Formula  Space group  System  Method  Remark  Result
Immm Ti₃B₄(001)/P6̄m2 ZrTe(101̄0) junction, fit 2  -  -  ML-r²SCAN+rVV10  this method failed a lab check  work of separation 1.58 J/m²
TlGa3Bi12S24  Cm  -  ML-r²SCAN+rVV10  -  hole mass 1.89 m_e
Pm3̄m RuAl(100) on I4/mmm SnF₄(001)  -  -  ML-r²SCAN+rVV10 with HSE06 band edges  this method failed a lab check  electron barrier 0.00 eV
melt-quenched amorphous Si₀.₅₅Al₀.₂₆Y₀.₁₉O₁.₃₄N₀.₂₉  -  -  ML-HSE  a learned potential made the glass  predicted gap with tail states 4.76 eV
NaMgF3  Pm-3m  interstitial Na, in the growth that favours it most  ML-r²SCAN with HSE06 band edges  further charges may be stable  formation energy with Fermi level in mid gap -0.27 eV
Li₂CoTiO₄  P2/m  -  ML-HSE  -  predicted band gap 2.85 eV
melt-quenched amorphous Hf₀.₅₂Al₀.₂₅Zr₀.₁₆Si₀.₀₇O₀.₇₇N₀.₇₄  -  -  ML-r²SCAN+rVV10  a learned potential made the glass  formation energy -2.53 eV/atom
PdSe2  C2/c  (001) surface, from the bulk band edges  ML-r²SCAN  -  ionization energy 5.38 eV
LuSb2O4Cl  P4/mmm  Cl on Sb's site  ML-HSE  further charges may be stable  transition level above valence band (0/-1) 1.11 eV
FrCs₃BeIn₃As₆  C2/m  carriers: holes  ML-HSE06 with spin-orbit coupling where it matters, averaged at 300 K  -  mean hole mass in HSE06 1.08 mₑ
VCl₂ homobilayer  -  -  ML-r²SCAN+rVV10  this method failed a lab check  work of separation 0.203 J/m²
amorphous Sb40As20Ti13Se27  -  -  ML-r²SCAN+rVV10  a learned potential made the glass  density 5.36 g/cm³
F4̄3m ZnSe(100) covered by Fm3̄m KCl(110)  -  -  ML-r²SCAN+rVV10 with HSE06 band edges  -  valence offset (film less substrate) -2.81 eV
a-SiO₂/(Ag,V)Ox/a-HfO₂ (Ag:V = 75:25 in the interlayer)  -  -  ML-r²SCAN  a learned potential made the glass; this method failed a lab check; the HfO2 is largely crystalline  threshold shift -0.843 V
TaRh₃ on top of BAs(110)  -  -  ML-r²SCAN  -  interface energy 1.25 J/m²
Lu2CdS4  Fd-3m  -  ML-r²SCAN  -  static permittivity 12.8
Al₀.₆₈₇₅Ga₀.₃₁₂₅As₀.₄₃₇₅P₀.₅₆₂₅/In₀.₅Al₀.₅As₀.₆₂₅P₀.₃₇₅ grown on GaAs(001)  -  -  ML-HSE06 + SOC  this method failed a lab check  electron barrier from the first layer into the second 0.21 eV
Ti on top of 4H-SiC(0001)  -  -  ML-r²SCAN with HSE06 band edges  this method failed a lab check  electron barrier 1.22 eV
Ba2HfH8  C2/m  (20-1) surface, from the bulk band edges  ML-HSE  -  ionization energy 5.47 eV
PrOs4P12  Im-3  -  ML-r²SCAN  -  plasma frequency 1.79 eV
W₂MoSe₆  P6̄m2  S substituting for Se (S_Se)  ML-r²SCAN+rVV10 with HSE06 band edges  further charges may be stable  transition level above valence band (0/-1) 1.54 eV
Ag(001)/NiSi₂(110) (fluorite type) interface  -  -  ML-r²SCAN+rVV10  this method failed a lab check  work of separation 2.05 J/m²
W₅Mo₇  P2/m  -  ML-r²SCAN  -  plasma frequency 7.39 eV
chalcopyrite BeGeN₂(100)  -  -  ML-r²SCAN  -  surface energy 2.95 J/m2
fcc Au  -  dilute Ni impurity  ML-r²SCAN  -  heat of solution from its element 0.54 eV
InNb₆S₈  P6̄  -  ML-r²SCAN, quasi-harmonic to first order  -  mean linear thermal expansion at 300 K by r2SCAN 10.0 10⁻⁶/K
SrLaCuTe3  Pnma  (001) surface  an ML model of the study of adsorption in HSE06 (starting from r²SCAN+rVV10's structures)  -  adsorption energy of S by HSE06 0.18 eV
BaSnF6  R-3  -  ML-rev-vdW-DF2  -  predicted band gap 5.55 eV
Fe₃Si on top of ZnO(101̄0)  -  -  ML-r²SCAN with HSE06 band edges  this method failed a lab check  electron barrier -0.12 eV
melt-quenched amorphous Si₀.₃₈C₀.₃₉H₀.₂₃ (mass density 2.428 g cm⁻³)  -  -  ML-r²SCAN+rVV10  a learned potential made the glass  Young's modulus 201 GPa
TiN(001)/Mo-terminated Mo₃Si(110) (A15 type) interface  -  -  ML-r²SCAN+rVV10  this method failed a lab check  work of separation 2.67 J/m²
Ca₃Pd₄Si₄  Immm  -  ML-r²SCAN  -  shear modulus 39.8 GPa